Machine-learning estimates, not calculations

When vacancy-assisted C on N sites (with V_N) carrying total charge 0 in Si2N2O (Cmc21) (orthorhombic) is calculated with estimated r2SCAN, the energy barrier for diffusion (excluding formation) is 4.58 eV. We ran ML-estimated HSE06 on As substituting O and migrating via a O vacancy, q = +1 in Ga2O3 (C2/m) (β-phase) and found that its hopping barrier for long-range diffusion is 2.71 eV. When migration of interstitial Ru in HfSiO4 (I41/amd) (zircon-type, charge 0) is calculated with estimated r2SCAN, the migration energy is 0.97 eV. We ran ML-estimated r2SCAN on interstitial Ru with charge 0 in BN (zinc-blende) and found that its migration barrier is 1.75 eV. We ran estimated r2SCAN on substitutional Ti on the Zn sublattice diffusing with a Zn vacancy in the 0 charge state in ZnTe (F-43m) (zinc-blende) and found that its activation energy for migration is 1.4 eV. We ran ML-estimated r2SCAN on silver hopping via vacancies in SnO2 (P42/mnm) (rutile, on Sn's site, paired with a vacancy of Sn, charge -6) and found that its hopping barrier for long-range diffusion is 2.03 eV. We ran surrogate r2SCAN on Mn hopping via vacancies in GaN (P63mc) (wurtzite, on Ga's site, paired with a vacancy of Ga, charge +1) and found that its kinetic barrier to long-range diffusion is 2.73 eV. We ran ML-HSE06 on Co(C) diffusing via V(C) in charge state +3 in SiC (F-43m) (3C) and found that its activation energy for migration is 5.34 eV.